TaC on 4H-SiC(000-1) by ML-r²SCAN with HSE06 band edges (remark: this method failed a lab check) → n-type SBH 0.25 eV
Tl/Ge(111) Schottky contact by ML-r²SCAN with HSE06 band edges (remark: this method failed a lab check) → n-type SBH 0.68 eV
Ca20 In6 N15 (Amm2, no. 38) by ML-GGA-PBEsol → predicted bandgap energy 0.00 eV
non-crystalline bismuth titanium niobium oxide (Bi0.66Ti0.21Nb0.13O1.735) by ML-r²SCAN+rVV10 (remark: a learned potential made the glass) → formation energy -2.04 eV per atom
MnS(100) on top of FeP2(001) by ML-r²SCAN+rVV10 (remark: this method failed a lab check) → work of separation W_sep 1.49 J/m^2
magnesium orthotitanate (Fd-3m, no. 227) by ML-r²SCAN+U (remark: without LO-TO splitting) → highest Γ-point phonon frequency 785 1/cm
Al(111) on Y2O3(110) (bixbyite structure) by ML-r²SCAN+rVV10 (remark: this method failed a lab check) → work of separation W_sep 1.22 J/m^2
(2 1 3)-oriented Hf3 Te1 surface (I-4, no. 82) by ML-r²SCAN+rVV10 → surface energy σ 1.56 J/m^2
Co(0001) on Na2O(110) (antifluorite structure) by ML-r²SCAN+rVV10 with HSE06 band edges → n-type SBH 0.57 eV
boron phosphide (P63mc, no. 186), P_i center by ML-r²SCAN with HSE06 band edges (remark: further charges may be stable) → charge-state transition level (+/0) referenced to the VBM 0.59 eV
V/ZnTe(001) Schottky contact by ML-r²SCAN → interfacial energy per unit area (γ_int) 0.85 J/m^2
non-crystalline Si37.6Ca4.7O13.3N44.4 by ML-r²SCAN+rVV10 (remark: a learned potential made the glass) → formation energy -1.52 eV per atom
GaSeCl (P3m1), (01-14) surface by ML-r²SCAN+rVV10 → surface energy σ 0.40 J/m^2
Cu1 S1 Te1 Y1 (P21/c, no. 14) by ML-GW (G0W0 from r²SCAN) → predicted bandgap energy 1.02 eV
Co12 Hf3 Sb16 Sn8 (P2/m, no. 10) by ML-r²SCAN → plasma frequency ωp 2.12 eV
Hf2Nb3C4 (C2/m), (51-2) surface by ML-BEEF-vdW, on RPBE's structures → E_ads(H) from BEEF-vdW -0.68 eV
tin (Pm-3n, no. 223), single titanium impurity atom by ML-r²SCAN → dissolution energy from the elemental solute 1.07 eV
Ba1 Hf1 N5 Zn3 (R3m, no. 160) by ML-r²SCAN → formation energy per atom -0.55 eV per atom
GaFe2S3 (Cmc21) by ML-r²SCAN and HSE06 → ε(0) 9.4
(1 0 0)-oriented Ca1 Hf1 N2 surface (I41/amd, no. 141) by ML-r²SCAN → VBM depth below vacuum 3.24 eV
Os(10-10)/monolayer GaTe contact by ML-r²SCAN+rVV10 with HSE06 band edges (remark: this method failed a lab check) → n-type SBH 0.85 eV
Ba2 Bi1 Li1 S4 (Fmm2, no. 42), Bi_Ba center by ML-r²SCAN with HSE06 band edges (remark: further charges may be stable) → charge-state transition level (+/0) referenced to the VBM 1.74 eV
Ti2CCl2/monolayer InSe contact by ML-r²SCAN+rVV10 with HSE06 band edges (remark: this method failed a lab check) → n-type SBH 0.70 eV
Ca1 O8 V2 Zr1 (I4/m, no. 87) by ML-r²SCAN+rVV10 → formation energy per atom -3.09 eV per atom
Ag2 Cu4 La1 Se1 (Cmcm, no. 63) by ML-r²SCAN → plasma frequency ωp 3.41 eV
AuBS2 (P21) by ML-r²SCAN → formation energy per atom -0.24 eV per atom
YGa2/SiGe(001) Schottky contact by ML-r²SCAN with HSE06 band edges (remark: this method failed a lab check) → n-type SBH 0.38 eV
(10-11)-oriented Ca1 Mo2 N6 W1 surface (R3m, no. 160) by ML-r²SCAN → surface energy σ 2.02 J/m^2
Al3 As1 Cd3 O14 Si2 (P321, no. 150) by ML-r²SCAN → average linear thermal expansion coefficient at 300 K 4.3 ppm/°C
MgSnAs2 (I-42d), neutral As vacancy, As-rich by ML-r²SCAN → E_form 2.21 eV
Ni1 Pd1 Rh1 (I4mm, no. 107) by ML-r²SCAN → predicted bandgap energy 0.00 eV
As2 Br1 Cl1 I7 Se48 (R3m, no. 160) by ML-HSE → predicted bandgap energy 0.09 eV